Calculated results with some random noise added

quartz (O2Si) in P3221, pair made of a substitutional N impurity at the O site and an interstitial Li atom | approximate hybrid DFT (HSE06) (remark: the host may rearrange around N_O–Li_i(-2); some electrons of N_O–Li_i(-2) may be the host's own) | transition level above valence band (0/-2): 7.54 eV
zinc-blende ZnSe in F-43m, Cl on Se's site next to N on Se's site | approximate hybrid DFT (HSE06) | binding energy (positive if they attract) (Cl_Se(+1) + N_Se(-1) → Cl_Se–N_Se(0)): 0.3 eV
2H-Se2W, pair made of a substitutional P impurity at the Se site and the W vacancy | approximate hybrid DFT (HSE06) (remark: P_Se–v_W(+1) can rearrange into a lower defect; P_Se–v_W can rearrange into a lower defect) | binding energy (positive if they attract) (P_Se(0) + v_W(0) + h⁺ → P_Se–v_W(+1)): 0.81 eV
hexagonal La2O3 in P-3m1, pair made of a substitutional Zr impurity at the La site and the La vacancy | approximate hybrid DFT (HSE06) (remark: the host may rearrange around Zr_La–v_La(0); the host may rearrange around v_La(-1)) | binding energy (positive if they attract) (Zr_La(+1) + v_La(-1) → Zr_La–v_La(0)): 0.75 eV
cubic O3Sc2 in Ia-3, oxygen divacancy | approximate hybrid DFT (HSE06) | transition level above valence band (0/-1): 4.98 eV
BeO in P63mc, Co migration by the interstitial mechanism, wurtzite, charge 0, unpaired electrons: 1 | approximate DFT (r2SCAN) | migration barrier (within the (0 0 1) plane): 0.22 eV
HfO4Zr in Pc, pair made of a substitutional Al impurity at the Hf site and a substitutional La impurity at the Zr site, ordered alloy | approximate hybrid DFT (HSE06) (remark: Al_Hf–La_Zr(0) can rearrange into a lower defect; the host may rearrange around Al_Hf–La_Zr(0); Al_Hf–La_Zr can rearrange into a lower defect) | binding energy (positive if they attract) (between neutral defects): 2.14 eV
ZnS in F-43m, B migration by the interstitial mechanism, zinc-blende, charge +3 | approximate DFT (r2SCAN) | migration barrier (in all three dimensions): 1.36 eV
4H-CSi, vacancy-mediated N diffusion on the C sublattice, charge state -1 | approximate DFT (r2SCAN) | migration barrier (within the (0 0 1) plane): 3.73 eV
diamond-cubic Ge, pair made of substitutional N and an interstitial H atom | approximate hybrid DFT (HSE06) | binding energy (positive if they attract) (between neutral defects): 2.52 eV
monoclinic HfO2, pair made of a substitutional Al impurity at the Hf site and a substitutional Ba impurity at the Hf site | approximate hybrid DFT (HSE06) (remark: the host may rearrange around Al_Hf–Ba_Hf(-1)) | transition level above valence band (-1/-3): 2.58 eV
h-BN in P63/mmc, N on B's site next to Si on B's site | approximate hybrid DFT (HSE06) | binding energy (positive if they attract) (N_B(+1) + Si_B(+1) → N_B–Si_B(+2)): -0.61 eV